Calculated results with some random noise added

crystal & system & method & binding energy (positive if they attract) (F_O(+1) + F_O(+1) → F_O–F_O(+2)) [eV] \\
\hline
theta-Al2O3 & F-F pair (F_O–F_O) & approximate HSE & -0.94 \\